Estimates for ideal, clean interfaces

Cmcm NiB (111) deposited on P6_3/mmc Mg (0001) was studied in ML-estimated r²SCAN+rVV10, where its ideal work of separation (W_sep) equals 2.1 J m-2.
Pm-3n V3Sn(100) on Pnma Ca2Ge(001) was studied in ML-estimated r²SCAN+rVV10 (remark: this method failed a lab check: work of separation), where its ideal work of separation (W_sep) equals 1.87 J m-2.